All results below come from a machine-learned surrogate that estimates what the named method would give; none is a calculation or measurement. Some random noise has been added.

According to surrogate DFT-HSE06, the interstitial detachment energy (cost of moving the added interstitial far from the cluster, all species neutral) for an interstitial Cl atom attached to the dopant-decorated vacancy S4V in diamond cubic Si equals 2.0 eV.
In the case of V_Ge-Cd_Ge in diamond-cubic Ge, the association energy for neutral defects (positive means attraction) from surrogate DFT-HSE06 is 1.8 eV.
Q: What is the surrogate DFT-HSE06 pairing energy (isolated defects minus complex) for neutral pair from neutral constituents for substitutional antimony on the silicon site neighboring interstitial vanadium in zinc-blende Si0.5Ge0.5 (F-43m, alloy in an ordered configuration)? A: about 0.3 eV.
Surrogate DFT-r2SCAN segregation energy per dopant atom for an interstitial Hf atom in the interfacial region of Pt₂Sn₃/Si(001) (remark: an idealized interface): about -2.3 eV.
The value we adopt for the surrogate DFT-r2SCAN interface segregation energy (referenced to the dopant inside the semiconductor, negative if the best interface site attracts it) of the Cr (bcc)/Si(111) interface with the Ge_Si substitutional defect (remark: an idealized interface) is 0.1 eV.
The surrogate DFT-r2SCAN result for the bulk-to-interface segregation energy of interstitial Zr at the boundary between Si(001) and a film of TaPt₂ (remark: an idealized interface) is about -2.1 eV.
In the case of P_As–Nb_i in B3 AlAs, the binding energy Eb (> 0 is attractive) for neutral defects from surrogate DFT-HSE06 is 0.4 eV.
For a C–Mg defect pair ($\mathrm{C_{O}}$–$\mathrm{Mg_{Al}}$) in θ-aluminium oxide (#12), the binding energy (positive if they attract) (between neutral defects) expected from surrogate DFT-HSE06 is 0.1 eV.
